Learned estimates of DFT results for possibly hypothetical materials (not first-principles results).

ML-r2SCAN meta-GGA predicts that Cu2V2O7 (space group C2/c, No. 15) has a mean linear thermal expansion at 300 K of 3.3 ppm/K.
ML-r2SCAN+U gives Ca3V5O12 (space group Ia-3d, No. 230) a formation energy of -2.86 eV per atom.
ML-HSE06+SOC predicts that the AlSb0.8125As0.1875/In0.5Al0.125Ga0.375As interface, (001) orientation, at the in-plane lattice constant of In0.25Al0.75Sb (remark: this method failed a lab check) has an electron barrier from the first layer into the second of -1.09 eV.
ML-r2SCAN+rVV10 on a learned potential's paths gives Cl migration by the vacancy mechanism in Eu4OCl6 (space group P63mc) (charge: -1, path: the easiest) a migration barrier of 0.55 eV.
ML-r2SCAN meta-GGA gives Cu2CdGeOS3 (space group Cm) a mean lattice thermal conductivity with one isotope of each element at 300 K by the Boltzmann equation in r2SCAN of 3.7 W/(m K).
ML-r2SCAN+rVV10 gives monolayer ZrSe2 on PtTe2 a unrelaxed work of separation of 0.28 J/m².
ML-r2SCAN meta-GGA gives Pb2Zr4O9F2 (space group C2/m, No. 12) a hole mass of 1.93 m_e.
ML-r2SCAN+rVV10 gives Fr2PbBr2Cl2 (space group I4/mmm, No. 139) a hole mass of 0.42 m_e.
ML-HSE06+SOC gives the CdSe/Zn0.1875Cd0.0625Mg0.75Te interface, (110) orientation, at the in-plane lattice constant of MgTe (remark: this method failed a lab check) a hole barrier from the first layer into the second of -0.08 eV.
ML-r2SCAN+rVV10 gives VInMoPO11 (space group C2/c, No. 15) (at 300 K) an isotopically pure lattice thermal conductivity of 1.62 W/(m K).
ML-r2SCAN+rVV10 gives Mn7CoSe12S4 (space group P-43m, No. 215) a bulk modulus of 41.9 GPa.
ML-r2SCAN+rVV10 gives the interface between CuPd (110) and baddeleyite-type HfO2 (111) (remark: this method failed a lab check) a work of separation of 1.26 J/m².
ML-r2SCAN+rVV10 with HSE06 band edges gives PdTe2/1L BiOCl (remark: this method failed a lab check) an electron barrier of 0.11 eV.
ML-r2SCAN+rVV10 with HSE06 band edges gives Ti substituting for Nb (Ti_Nb) in Rb2AgNbS4 (space group Fddd, No. 70) (in the growth that favours it most) (remark: further charges may be stable) a formation energy with Fermi level in mid gap of 0.19 eV.
an ML model of a dielectric-dependent hybrid+SOC predicts that the BiYO3/Pb0.5Sr0.5ZrO3 interface, (001) orientation, at the in-plane lattice constant of LaInO3 (remark: this method failed a lab check) has a hole barrier from the first layer into the second of 0.13 eV.
an ML model of a dielectric-dependent hybrid+SOC gives the Y0.5La0.5ScO3/SrSnO3 interface, (001) orientation, at the in-plane lattice constant of KTaO3 (remark: this method failed a lab check) a hole barrier from the first layer into the second of 0.74 eV.
ML-r2SCAN+rVV10 predicts that amorphous B36H49Si15 at 1.751 g/cm³ (remark: a learned potential made the glass) has a Young's modulus of 72 GPa.
ML-r2SCAN+rVV10 gives CaAg2Ga2 (space group Pnnm, No. 58) a bulk modulus of 70 GPa.
ML-r2SCAN meta-GGA predicts that MgPt5As (space group P4/mmm) has a phonon-limited resistivity at 300 K of 16.2 μΩ cm.
ML-r2SCAN meta-GGA predicts that a stack with a mixed oxide of lanthanum (50%) and beryllium (50%) between amorphous SiO2 and amorphous HfO2 (remark: a learned potential made the glass; this method failed a lab check; the HfO2 is largely crystalline) has a threshold shift of -0.360 V.
ML-r2SCAN+rVV10 predicts that the interface between Mg (0001) and IrO2 (101) (remark: this method failed a lab check) has a work of separation of 3.87 J/m².
ML-r2SCAN meta-GGA predicts that InGaP2 (110) contacted by NbO has an interface energy of -0.27 J/m².
ML-HSE06 hybrid DFT predicts that Ba2YTa2Bi2BrO11 (space group P21) has an electronic permittivity of 4.33.
ML-r2SCAN+U+rVV10 gives Ca7AgTaW7O32 (space group P1, No. 1) a bulk modulus of 85 GPa.